Estimated by a model fitted to DFT

## ZrTe(11-20) (P-6m2)/CaO(100) (Fm-3m) junction
ML-predicted r2SCAN+rVV10 results
remark: this method failed a lab check: work of separation
ideal work of separation (W_sep): 0.74 J/m^2

## LiPb(11-20) (R-3m)/Os(10-10) (P63/mmc) junction
ML-predicted r2SCAN+rVV10 results
ideal work of separation (W_sep): 2.56 J/m^2

## Zr3Al3C5(0001) (P63/mmc)/SrAgP(10-12) (P63/mmc) junction
ML-predicted r2SCAN+rVV10 results
remark: this method failed a lab check: work of separation
ideal work of separation (W_sep): 1.59 J/m^2

## BaHCl(001) (P4/nmm)/MnO2(100) (P42/mnm) junction
ML-predicted r2SCAN+rVV10 results
ideal work of separation (W_sep): 0.78 J/m^2

## FePt(101) (P4/mmm)/In(001) (I4/mmm) junction
ML-predicted r2SCAN+rVV10 results
ideal work of separation (W_sep): 2.39 J/m^2

## Tl(0001) in contact with Si-terminated V3Si(111) (A15 type)
ML-predicted r2SCAN+rVV10 results
remark: this method has passed no lab check, and failed one on pairs that react
separation work: 1.78 J/m^2

## Y(0001) in contact with YSi(111) (CrB type)
ML-predicted r2SCAN+rVV10 results
remark: this method has passed no lab check, and failed one on pairs that react
separation work: 2.09 J/m^2

## GaSe(0001) (P63/mmc)/Bi2O2Se(112) (I4/mmm) junction
ML-predicted r2SCAN+rVV10 results
ideal work of separation (W_sep): 0.32 J/m^2

## Nb3Ge(100) (Pm-3n)/Ti(0001) (P63/mmc) junction
ML-predicted r2SCAN+rVV10 results
ideal work of separation (W_sep): 4.31 J/m^2

## ScPt3(110) (Pm-3m)/V3B2(201) (P4/mbm) junction
ML-predicted r2SCAN+rVV10 results
ideal work of separation (W_sep): 4.97 J/m^2

## KLaO2(0001) (R-3m)/GdNbO4(22-1) (C2/c) junction
ML-predicted r2SCAN+rVV10 results
ideal work of separation (W_sep): 0.54 J/m^2

## As2Se3(010) (P21/c)/CsAu(110) (Pm-3m) junction
ML-predicted r2SCAN+rVV10 results
ideal work of separation (W_sep): 0.52 J/m^2

## Pd(111) (Fm-3m)/CaAg(001) (Cmcm) junction
ML-predicted r2SCAN+rVV10 results
ideal work of separation (W_sep): 3.07 J/m^2

## P4/nmm ZrSiSe(001) on Pm-3m PdCu3(100)
ML-predicted r2SCAN+rVV10 results
ideal work of separation (W_sep): 1.46 J/m^2

## Fm-3m ScS(100) on Fm-3m NaH(100)
ML-predicted r2SCAN+rVV10 results
remark: this method failed a lab check: work of separation
ideal work of separation (W_sep): 0.52 J/m^2

## Cmcm SrSn(010) on Pm-3m TmMg(110)
ML-predicted r2SCAN+rVV10 results
ideal work of separation (W_sep): 1.18 J/m^2

## Fe(100) (Im-3m)/La2BiO2(101) (I4/mmm) junction
ML-predicted r2SCAN+rVV10 results
ideal work of separation (W_sep): 1.61 J/m^2

## LiPb(10-11) (R-3m)/CoSb3(110) (Im-3) junction
ML-predicted r2SCAN+rVV10 results
remark: this method failed a lab check: work of separation
ideal work of separation (W_sep): 1.41 J/m^2

## TaNi2(110) (I4/mmm)/IrO2(110) (P42/mnm) junction
ML-predicted r2SCAN+rVV10 results
ideal work of separation (W_sep): 3.92 J/m^2

## ZrS(001) (P4/nmm)/ZrB12(100) (Fm-3m) junction
ML-predicted r2SCAN+rVV10 results
ideal work of separation (W_sep): 2.1 J/m^2

## CuAu(101) in contact with Sn-terminated Zr2SnC(0001) (211 MAX type)
ML-predicted r2SCAN+rVV10 results
remark: this method has passed no lab check, and failed one on pairs that react
separation work: 2.25 J/m^2

## Pd5B2(100) (C2/c)/YbHg(110) (Pm-3m) junction
ML-predicted r2SCAN+rVV10 results
ideal work of separation (W_sep): 3.34 J/m^2

## Rh2P(100) (Fm-3m)/NiSi(001) (Pnma) junction
ML-predicted r2SCAN+rVV10 results
ideal work of separation (W_sep): 4.76 J/m^2

## WC(10-10) (P-6m2)/Co2FeAl(100) (Fm-3m) junction
ML-predicted r2SCAN+rVV10 results
ideal work of separation (W_sep): 5.95 J/m^2